The numbers that follow are not calculations or measurements: all are machine-learned estimates of what the specified method would give. Some random noise has been added.

The ML-DFT (r2SCAN) functional places the relaxed film-substrate work of separation for the Nb(110)/BaF₂(110) (fluorite structure) junction incorporating C at 1/3 monolayer coverage (remark: not checked against measurements) at 0.31 J/m².
The ML-r²SCAN+rVV10 number for the impurity-modified work of separation of Ni(001) on SrO(001) (rock salt structure) with 9.5 atoms of Mn per square nanometre where the two meet (remark: this method failed a lab check: a work of adhesion's change between two substrates) is about 2.14 J/m².
Next is the Be(0001)/Mo-terminated MoB₂(0001) (rhombohedral MoB₂ structure) interface with Mn at 12.7 atoms per nm² (remark: not checked against measurements), where ML-DFT (r2SCAN) puts the relaxed separation energy per unit area at 4.41 J/m².
The table lists the ML-r²SCAN+rVV10 relaxed work of separation (cost per unit area of detaching the film, with the impurity on the more favourable face) for the Ir(111)/CaSnO₃(001) (orthorhombic perovskite structure) junction incorporating S impurities at 3.4e14 cm⁻² (remark: this method failed a lab check: a work of adhesion's change between two substrates) as 0.5 J/m².
What does ML-DFT (r2SCAN) give for the separation energy per unit area (after relaxation, impurity kept on the side that minimizes the energy) of the AgMg(110)/LaScO₃(100) (orthorhombic perovskite structure) stack with Cl at an areal density of 7.7 nm^-2 between the layers (remark: not checked against measurements)? about 0.5 J/m².
Note that the ML-r²SCAN+rVV10 work of separation (relaxed separated slabs minus the joined interface, per unit area, with the impurity on its preferred side) for the NiAl(110)/MoB(110) (α-MoB structure) boundary decorated with Cl at a coverage of 0.50 ML (remark: this method has passed no lab check, and failed one on pairs that react) is 0.69 J/m².
For KBr(110) (rock salt structure) covered first with B at 5.0 atoms per nm² and then with Be(0001) (remark: this method failed a lab check: a work of adhesion's change between two substrates), the interfacial work of separation at the ML-r²SCAN+rVV10 level of theory is 0.4 J/m².
The ML-r²SCAN+rVV10 data give the work of separation (relaxed separated slabs minus the joined interface, per unit area, with the impurity on its preferred side) for the Cu(001)/W₂C(111) (ζ-Fe2N structure) stack with 1.0e15 atoms/cm² of Cr between the layers (remark: this method has passed no lab check, and failed one on pairs that react) as 4.1 J/m².
The relaxed film-substrate work of separation obtained with ML-DFT (r2SCAN) for Cu(001) on RuB₂(110) (ruthenium diboride structure) with Cl impurities at 1.0e15 cm⁻² trapped beneath the film (remark: not checked against measurements) is 0.7 J/m².
The ML-r²SCAN+rVV10 number for the relaxed work of separation of the Cu(111)/Ta₂C(011̄2) (anti-CdI2 structure) stack with 2.9 N atoms per square nanometre between the layers (remark: this method has passed no lab check, and failed one on pairs that react) is 2.8 J/m².
